Approximate values: calculated results with some random noise added.

As for vacancy-assisted diffusion of substitutional Ge on Ir sites in fcc Ir (Fm$\bar{3}$m, #225), the migration barrier for 3D percolation with approximate DFT (r2SCAN) comes out at about 2.15 eV.
Result for S interstitial migration in β-Ga$_2$O$_3$ (C2/m, #12, neutral charge state), approximate DFT (r2SCAN) level, migration barrier along [0 1 0]: about 0.4 eV.
What does approximate hybrid DFT (HSE06) give for the migration barrier for 3D percolation of Hf migration by the vacancy mechanism in GaSb (F-43m, zinc-blende, on Ga's site, paired with a vacancy of Ga, charge -2) (remark: At the lowest form or the saddle a carrier is only weakly bound, and spreads over much of the supercell)? about 1.7 eV.
At the approximate hybrid DFT (HSE06) level, the migration barrier along [0 1 0] for Ga interstitial migration in orthorhombic YF$_3$ (Pnma, #62, 3+ charge state) is 2.2 eV.
The approximate DFT (r2SCAN) functional places the migration barrier along [0 0 1] for Ru migration by the interstitial mechanism in HfO2 (Pca21, polar orthorhombic, charge +2) at 4.51 eV.
Here the migration barrier for 3D percolation for C interstitial migration in fcc Ni (Fm$\bar{3}$m, #225) is given by approximate DFT (r2SCAN) as 1.36 eV.
The approximate DFT (r2SCAN) number for the (0 0 1) in-plane migration barrier of vacancy-assisted diffusion of substitutional P on N sites in wurtzite AlN (P6$_3$mc, #186, 1+ charge state) is 4.91 eV.
The approximate DFT (r2SCAN) migration barrier along [0 1 0] for F interstitial migration in zircon-type ZrSiO$_4$ (I4$_1$/amd, #141, 1+ charge state) (remark: At the highest saddle the closed shell isn't the lowest electronic state) is about 1.80 eV.
For Si migration by the vacancy mechanism in Cu (Fm-3m, fcc, on Cu's site, paired with a vacancy of Cu), the approximate DFT (r2SCAN) migration barrier for 3D percolation is about 0.75 eV.
For vacancy-assisted diffusion of substitutional Ti on Ge sites in rutile GeO$_2$ (P4$_2$/mnm, #136, 4- charge state), the migration barrier along [0 0 1] expected from approximate hybrid DFT (HSE06) is 3.82 eV.
